RbDyTe2 (R-3m), temperature: 300 | ML-r²SCAN+rVV10 | isotropic average of the lattice thermal conductivity tensor at 300 K without isotopic disorder (phonon Boltzmann equation, r2SCAN meta-GGA) 2.64 W m⁻¹ K⁻¹
Na4Mg2Se5 (P43212) | ML-r²SCAN+rVV10 | isotropic average of the lattice thermal conductivity tensor at 300 K without isotopic disorder (phonon Boltzmann equation, r2SCAN meta-GGA) 1.17 W m⁻¹ K⁻¹
CeO₉Sr₃Ti₂ (P6₃/mmc), T/K = 300 | ML-r²SCAN | lattice thermal conductivity without isotope scattering 2.07 W m⁻¹ K⁻¹
BBeO₅ScSr (Cm), T/K = 300 | ML-r²SCAN | lattice thermal conductivity without isotope scattering 4.1 W m⁻¹ K⁻¹
Na2PbGe (I-42d) | ML-r²SCAN | isotropic average of the lattice thermal conductivity tensor at 300 K without isotopic disorder (phonon Boltzmann equation, r2SCAN meta-GGA) 0.53 W m⁻¹ K⁻¹
Ga₂Gd₃Lu₃O₁₂ (P4/nmm), T/K = 300 | ML-r²SCAN | lattice thermal conductivity without isotope scattering 3.6 W m⁻¹ K⁻¹
BiGeMnO₅ (C2/c), T/K = 300 | ML-r²SCAN+U | lattice thermal conductivity without isotope scattering 2.66 W m⁻¹ K⁻¹
CaCd₂Sb₂ (P3̄m1), T/K = 300 | ML-r²SCAN+rVV10 | lattice thermal conductivity without isotope scattering 1.97 W m⁻¹ K⁻¹
lanthanum orthoantimonate (R3̄m), temperature: 300 | ML-r²SCAN | isotropic average of the lattice thermal conductivity tensor at 300 K without isotopic disorder (phonon Boltzmann equation, r2SCAN meta-GGA) 7.5 W m⁻¹ K⁻¹
Cl₈K₂Sr₃ (C2/m), T/K = 300 | ML-r²SCAN+rVV10 | lattice thermal conductivity without isotope scattering 1.14 W m⁻¹ K⁻¹
ordered MgTe₀.₅Se₀.₁₂₅S₀.₃₇₅ (P1̄), T/K = 300 | ML-r²SCAN+rVV10 | lattice thermal conductivity without isotope scattering 2.72 W m⁻¹ K⁻¹
SnGeSSe (Cm), temperature: 300 | ML-r²SCAN+rVV10 | isotropic average of the lattice thermal conductivity tensor at 300 K without isotopic disorder (phonon Boltzmann equation, r2SCAN meta-GGA) 2.46 W m⁻¹ K⁻¹
Al₂MnSb₂Te (P3m1), T/K = 300 | ML-r²SCAN | lattice thermal conductivity without isotope scattering 13.9 W m⁻¹ K⁻¹
Br2K4Pd3C6 (C2/m) | ML-r²SCAN | isotropic average of the lattice thermal conductivity tensor at 300 K without isotopic disorder (phonon Boltzmann equation, r2SCAN meta-GGA) 2.36 W m⁻¹ K⁻¹
Sc2Si2O7 (P21/c) | ML-r²SCAN | isotropic average of the lattice thermal conductivity tensor at 300 K without isotopic disorder (phonon Boltzmann equation, r2SCAN meta-GGA) 8.3 W m⁻¹ K⁻¹
Al₅O₁₂Sc₃ (R3), temperature: 300 | ML-r²SCAN | isotropic average of the lattice thermal conductivity tensor at 300 K without isotopic disorder (phonon Boltzmann equation, r2SCAN meta-GGA) 10.9 W m⁻¹ K⁻¹
As₃Ga₂Si₃Te (Pc) | ML-r²SCAN | isotropic average of the lattice thermal conductivity tensor at 300 K without isotopic disorder (phonon Boltzmann equation, r2SCAN meta-GGA) 13.2 W m⁻¹ K⁻¹
Ge₄K₃Rh (Pmmn), T/K = 300 | ML-r²SCAN | lattice thermal conductivity without isotope scattering 0.93 W m⁻¹ K⁻¹
Al₂GeP₄Zn (I4̄2m) | ML-r²SCAN | isotropic average of the lattice thermal conductivity tensor at 300 K without isotopic disorder (phonon Boltzmann equation, r2SCAN meta-GGA) 39 W m⁻¹ K⁻¹
BaAl2ThO6 (P-1), at 300 K | ML-r²SCAN | lattice thermal conductivity without isotope scattering 3.06 W m⁻¹ K⁻¹
aluminum vanadate (Pbcn), temperature: 300 | ML-r²SCAN | isotropic average of the lattice thermal conductivity tensor at 300 K without isotopic disorder (phonon Boltzmann equation, r2SCAN meta-GGA) 8.6 W m⁻¹ K⁻¹
AlBSb₂ (I4̄2d), temperature: 300 | ML-r²SCAN | isotropic average of the lattice thermal conductivity tensor at 300 K without isotopic disorder (phonon Boltzmann equation, r2SCAN meta-GGA) 73 W m⁻¹ K⁻¹
BaBiCaNdO₆ (C2/m), temperature: 300 | ML-r²SCAN | isotropic average of the lattice thermal conductivity tensor at 300 K without isotopic disorder (phonon Boltzmann equation, r2SCAN meta-GGA) 1.83 W m⁻¹ K⁻¹
Ra3GaSbO7 (I4mm), at 300 K | ML-r²SCAN | lattice thermal conductivity without isotope scattering 3.4 W m⁻¹ K⁻¹